Note: every value here is a machine-learned estimate of the named method's result; none was calculated or measured. Some random noise has been added.

Note on the CoAl(110)/Mo-ended Mo₃Si(001) boundary decorated with 9.1e14 atoms/cm² of F (remark: not checked against measurements): work of adhesion (energy per area to part the interface into relaxed surfaces, leaving the impurity where the energy is lower) with ML-predicted r2SCAN meta-GGA is 1.14 J m⁻².
ML-predicted HSE06 hybrid DFT | the Cu interstitial adjacent to the C interstitial in 2H-WSe2 | association energy (energy released on pairing) for neutral defects | 1.1 eV
At the ML-predicted r²SCAN+rVV10 level, the relaxed separation work for an interface holding S impurities at 4.0e14 cm⁻² between Cr(110) and Ta-ended tungsten carbide-structured TaN(0001) (remark: this method has passed no lab check, and failed one on pairs that react) is 3.03 J m⁻².
Note on a film of Ga(010) on VN(110) with 8.4e14 B atoms per square centimetre at the interface (remark: not checked against measurements): work of adhesion (energy per area to part the interface into relaxed surfaces, leaving the impurity where the energy is lower) with ML-predicted r2SCAN meta-GGA is 1.6 J m⁻².
The value we adopt for the ML-predicted r²SCAN+rVV10 relaxed separation work of a layer of Al₃Sc(111) on a substrate of AlF₃(011̄2) with P at an areal density of 7.6 nm^-2 sandwiched between them (remark: this method failed a lab check: a work of adhesion's change between two substrates) is about 0.6 J m⁻².
ML-predicted r2SCAN meta-GGA | the a-Al₀.₆Si₀.₄O₁.₇/Si(001) interface with a substitutional Be atom (remark: an idealized interface; a learned potential made the glass) | segregation energy (minimum dopant energy over interface sites minus its energy within the semiconductor) | about -1.00 eV
The ML-predicted r2SCAN meta-GGA functional places the segregation energy (final minus initial energy as the dopant leaves the semiconductor interior for the best interface site) for an extra Sc atom between lattice sites at the Si(110) face beneath a layer of TaNi₂Ga (remark: an idealized interface) at -2.29 eV.
For the solute segregation energy (energy with the dopant at its preferred interface site less that with it in the semiconductor) of an extra C atom between lattice sites at the interface that Ge(111) forms with Li (remark: an idealized interface), ML-predicted r2SCAN meta-GGA yields -2.5 eV.
The ML-predicted HSE06 hybrid DFT data give the association energy for neutral pair from neutral constituents (energy released on pairing) for Ru on a lattice site paired with an interstitial Cl atom in diamond-cubic Ge as 0.7 eV.
Estimated vacancy-dopant cluster binding energy (amount by which the neutral cluster lies below all its isolated neutral parts) for a vacant site bordered by two In and one Be in substitutional positions in diamond cubic Si (Fd-3m) (ML-predicted HSE06 hybrid DFT): 4.8 eV.
Question: For the Ir₂Si/Si(110) interface with interstitial F (remark: an idealized interface), what is the segregation energy (final minus initial energy as the dopant leaves the semiconductor interior for the best interface site) in ML-predicted r2SCAN meta-GGA? Answer: about -0.30 eV.
The entry for the Rh₂Si/Si(111) interface with the Ti_i defect (remark: an idealized interface) records the ML-predicted r2SCAN meta-GGA segregation energy as -3.04 eV.
